Estimates, from a fitted model

For each compound: ML-estimated electron work function [eV]; ML-estimated average volume per atom [Å^3]; ML-estimated Debye temperature [K]
Li0.9Zn0.1C1.8Ga0.2N3, 5.35 12.62 407
HoB6, 4.65 9.71 614
ClTe, 5.09 31.0 145
SnAs2S6, 5.13 23.7 209
OAs(PSe3)2, 5.10 26.0 162
In0.05Al0.95, 4.15 17.29 401
MnPdO2, 4.82 11.77 392
Cu3BiSe3 (space group P2_12_12_1, No. 19), 4.80 21.1 174
Bi0.7In0.3As, 4.51 26.7 170
AgSn0.68Sb0.32Se2, 5.32 24.5 173
Cd2Fe, 4.11 18.23 227
Re3Ge6.84Ga0.16, 4.77 15.48 428
NaS3, 4.79 23.3 237
CsRbSe, 2.44 42.5 123
CH5N2SnCl3, 5.00 15.35 200
La8Si11, 3.37 23.6 343
Si3W4C2, 4.39 12.52 448
BaCoSeF, 3.53 20.3 248
Ge2H18Sn6S, 4.53 15.04 191
Sc0.13Ho0.87B6, 4.60 9.67 645
MgGd2Se4, 4.47 27.6 213
NiPdO2, 5.28 10.54 398
RbCuF3, 5.72 14.40 303
Li2Zn2TeH12C6, 4.57 11.08 264
Ta0.0832Nb0.7488B2, 4.47 8.99 814
AgSe, 5.13 22.7 152
Nb3.1Ge0.9, 4.05 17.27 305
NRh, 5.23 10.16 457
La3CdIr15, 3.90 17.64 241
Zn0.92Co0.08H2C2ClN3, 5.19 13.52 264
ZrS0.846Se0.054 (space group P-6m2), 3.61 18.54 411
Mn3RuO8, 6.77 9.82 633